Surrogate-model predictions

Compound; Theory; Remark; Result
SnSb2Te4(0001)/rubidium hexachlorotellurate (100); ML-r2SCAN+rVV10; -; work of separation (WoS) 0.2 J m⁻²
LaPb3(110)/BaNb7O9(001); ML-r2SCAN+rVV10; -; work of separation (WoS) 1.4 J m⁻²
sodium chloride (110)/rubidium bromide (110); ML-r2SCAN+rVV10; -; work of separation (WoS) 0.4 J m⁻²
Cr3C(010)/hafnium dodecaboride (111); ML-r2SCAN+rVV10; -; work of separation (WoS) 7 J m⁻²
niobium phosphide (001)/TmIn3(111); ML-r2SCAN+rVV10; -; work of separation (WoS) 3.2 J m⁻²
MgPSe3(0001)/NaRhO2(0001); ML-r2SCAN+rVV10; -; work of separation (WoS) 0.6 J m⁻²
Pm-3m NdZn(111) on Fd-3m TiW(110) [bcc (110)]; ML-r2SCAN+rVV10; -; work of separation (WoS) 3 J m⁻²
iron platinum (101)/cubic lanthanum(111); ML-r2SCAN+rVV10; -; work of separation (WoS) 3.5 J m⁻²
nickel ditelluride (0001)/LaPd3(111); ML-r2SCAN+rVV10; -; work of separation (WoS) 1.6 J m⁻²
dicobalt silicide (100)/tantalum oxynitride (100); ML-r2SCAN+rVV10; this method failed a lab check: work of separation; work of separation (WoS) 1.8 J m⁻²
nickel monoboride (010)/Ba2PCl(10-14); ML-r2SCAN+rVV10; this method failed a lab check: work of separation; work of separation (WoS) 1.1 J m⁻²
R-3c InF3(0001) on Pnnm FeAs2(010); ML-r2SCAN+rVV10; -; work of separation (WoS) 0.4 J m⁻²
MgAu(110)/scandium vanadate (110); ML-r2SCAN+rVV10; this method failed a lab check: work of separation; work of separation (WoS) 0.9 J m⁻²
ditantalum boride (101)/nickel oxide (100); ML-r2SCAN+rVV10; this method failed a lab check: work of separation; work of separation (WoS) 2.4 J m⁻²
yttrium tantalate (001)/zirconium trisulfide (001); ML-r2SCAN+rVV10; -; work of separation (WoS) 0.3 J m⁻²
Li(110) on V2C(110) (ζ-Fe2N structure); ML-r2SCAN+rVV10; this method has passed no lab check, and failed one on pairs that react; interfacial cleavage energy 2.2 J m⁻²
Fd-3m YIr2(111) on P63/mmc ZrNi3(0001); ML-r2SCAN+rVV10; -; work of separation (WoS) 4.3 J m⁻²
Pbcn W2C(111) on Fm-3m TbN(100); ML-r2SCAN+rVV10; this method failed a lab check: work of separation; work of separation (WoS) 3.2 J m⁻²
tantalum diarsenide (20-1)/lutetium(10-10); ML-r2SCAN+rVV10; -; work of separation (WoS) 3.2 J m⁻²
LiTl(100)/Bi2In4S9(100); ML-r2SCAN+rVV10; this method failed a lab check: work of separation; work of separation (WoS) 1.2 J m⁻²
tantalum disilicide (10-10)/LaCd(110); ML-r2SCAN+rVV10; -; work of separation (WoS) 2.8 J m⁻²
molybdenum monocarbide (10-10)/beryllium(0001); ML-r2SCAN+rVV10; -; work of separation (WoS) 4.5 J m⁻²
Ba2OTe(001)/cesium hexachlorostannate (100); ML-r2SCAN+rVV10; -; work of separation (WoS) 0.2 J m⁻²
LaMg(110)/Ti5Se4(100); ML-r2SCAN+rVV10; -; work of separation (WoS) 1.2 J m⁻²
LaMg3(100)/PdCoO2(0001); ML-r2SCAN+rVV10; -; work of separation (WoS) 4.8 J m⁻²
PdCu3(100)/strontium hafnate (101); ML-r2SCAN+rVV10; this method failed a lab check: work of separation; work of separation (WoS) 1.4 J m⁻²
P213 CoSi(111) on R-3m CsICl2(01-12); ML-r2SCAN+rVV10; this method failed a lab check: work of separation; work of separation (WoS) 1.3 J m⁻²
platinum(100)/Ru7B3(10-10); ML-r2SCAN+rVV10; -; work of separation (WoS) 4.4 J m⁻²
Mn2Au(110)/gallium arsenide (100); ML-r2SCAN+rVV10; this method failed a lab check: work of separation; work of separation (WoS) 1.7 J m⁻²
LiPd(0001)/nickel nitride (10-11); ML-r2SCAN+rVV10; -; work of separation (WoS) 3 J m⁻²
lanthanum(111) bonded to lithium chloride (001); ML-r2SCAN+rVV10; this method failed a lab check: a work of adhesion's change between two substrates; interfacial cleavage energy 0.4 J m⁻²
terbium monotelluride (100)/NdGa2(0001); ML-r2SCAN+rVV10; -; work of separation (WoS) 1.6 J m⁻²